formula	method	remark	predicted E_Tauc [eV]
amorphous Ge64Sb21Ti15	ML-r2SCAN with HSE06's shift	a learned potential made the glass; this method failed a lab check	0.75
tellurium phosphorus lanthanum strontium oxide glass (Te₀.₅₇P₀.₁₈La₀.₁₈Sr₀.₀₇O₁.₉₃)	ML-r2SCAN with HSE06's shift	a learned potential made the glass; this method failed a lab check	3.89
Te-Ge-Se-Sb glass (34 at.% Ge, 16 at.% Se and 6 at.% Sb, balance Te)	ML-r2SCAN with HSE06's shift	a learned potential made the glass; this method failed a lab check	0.60
Al₂₂.₇Si₂₀.₁O₂₃.₅N₃₃.₈ glass	ML-r2SCAN with HSE06's shift	a learned potential made the glass; this method failed a lab check	4.78
S-Ge-Te-In glass (29 at.% Ge, 13 at.% Te and 10 at.% In, balance S)	ML-r2SCAN with HSE06's shift	a learned potential made the glass; this method failed a lab check	1.24
lead titanium phosphorus oxide glass (Pb₀.₄₃Ti₀.₃₁P₀.₂₆O₁.₇)	ML-r2SCAN with HSE06's shift	a learned potential made the glass; this method failed a lab check	3.85
lanthanum zirconium oxide glass (La₀.₇₃Zr₀.₂₇O₁.₆₃₅)	ML-r2SCAN with HSE06's shift	a learned potential made the glass; this method failed a lab check	5.09
tungsten lanthanum tellurium oxide glass (W₀.₄₅La₀.₄₄Te₀.₁₁O₂.₂₃)	ML-r2SCAN with HSE06's shift	a learned potential made the glass; this method failed a lab check	4.22
lanthanum zirconium hafnium oxide glass (La₀.₄₅Zr₀.₃₂Hf₀.₂₃O₁.₇₇₅)	ML-r2SCAN with HSE06's shift	a learned potential made the glass; this method failed a lab check	5.28
Te-As-Ga glass (25 at.% As and 8 at.% Ga, balance Te)	ML-r2SCAN with HSE06's shift	a learned potential made the glass; this method failed a lab check	0.68
amorphous W88Cu12 oxide	ML-r2SCAN with HSE06's shift	a learned potential made the glass; this method failed a lab check	3.90
Se-La-Sb-As glass (18 at.% La, 14 at.% Sb and 10 at.% As, balance Se)	ML-r2SCAN with HSE06's shift	a learned potential made the glass; this method failed a lab check	1.72
Si₃₃.₂B₄.₅O₄₀.₅N₂₁.₈ glass	ML-r2SCAN with HSE06's shift	a learned potential made the glass; this method failed a lab check	5.35
amorphous Zr85N15 oxide	ML-r2SCAN with HSE06's shift	a learned potential made the glass; this method failed a lab check	4.33
Te-In glass (43 at.% In, balance Te)	ML-r2SCAN with HSE06's shift	a learned potential made the glass; this method failed a lab check	0.88
amorphous Zr85Sr9Si6 oxide	ML-r2SCAN with HSE06's shift	a learned potential made the glass; this method failed a lab check	5.18
P-Te-Se-As glass (37 at.% Te, 16 at.% Se and 10 at.% As, balance P)	ML-r2SCAN with HSE06's shift	a learned potential made the glass; this method failed a lab check	0.78
Ge-Se-Ga-Si glass (31 at.% Se, 23 at.% Ga and 14 at.% Si, balance Ge)	ML-r2SCAN with HSE06's shift	a learned potential made the glass; this method failed a lab check	0.91
amorphous Ti66Hf21Al13 oxide	ML-r2SCAN with HSE06's shift	a learned potential made the glass; this method failed a lab check	4.12
As-Ge-P glass (35 at.% Ge and 15 at.% P, balance As)	ML-r2SCAN with HSE06's shift	a learned potential made the glass; this method failed a lab check	0.65
amorphous Si57Al36Sr7 oxide	ML-r2SCAN with HSE06's shift	a learned potential made the glass; this method failed a lab check	6.53
La-Ta-O glass (cation ratio La:Ta = 80:20)	ML-r2SCAN with HSE06's shift	a learned potential made the glass; this method failed a lab check	5.04
amorphous Al49B33Ge14Fe4 oxide	ML-r2SCAN with HSE06's shift	a learned potential made the glass; this method failed a lab check	5.13
silicon boron zinc phosphorus oxide glass (Si₀.₄₅B₀.₃₅Zn₀.₁₅P₀.₀₅O₁.₇)	ML-r2SCAN with HSE06's shift	a learned potential made the glass; this method failed a lab check	5.92